Properties predicted by machine learning for real and hypothetical materials (not calculations).

Compound & Symmetry & Method & Hole effective mass m$_{p}$* [m0] \\
\hline
LiCuAl$_{2}$S$_{4}$ & Pc & ML-r²SCAN & 4.2 \\
Tl3GeF7 & Cm & ML-r2SCAN+rVV10 & 1.90 \\
CaTiSb$_{4}$Se$_{2}$O$_{17}$ & P$\bar{1}$ & ML-r²SCAN & 4.1 \\
Cs$_{2}$Cd$_{2}$Te$_{3}$O$_{12}$ & P2$_{1}$3 & ML-r²SCAN & 13.4 \\
Sr$_{2}$CoHfO$_{6}$ & Fm$\bar{3}$m & ML-r2SCAN+U & 2.34 \\
Rb$_{3}$NpFeS$_{6}$ & P$\bar{3}$m1 & ML-r2SCAN+rVV10 & 2.81 \\
BaBi$_{2}$CoS$_{5}$ & I4/mcm & ML-r²SCAN & 1.65 \\
CaLaAgF$_{6}$ & P$\bar{6}$ & ML-r²SCAN & 17.7 \\
SrBe$_{2}$As$_{2}$ & I4/mmm & ML-r2SCAN+rVV10 & 0.38 \\
Li$_{3}$AlTe$_{3}$ & Cmc2$_{1}$ & ML-r2SCAN+rVV10 & 1.01 \\
Li$_{2}$ZrUN$_{4}$ & P2/m & ML-r²SCAN & 1.07 \\
OMnN3 & C2/m & ML-r²SCAN & 2.98 \\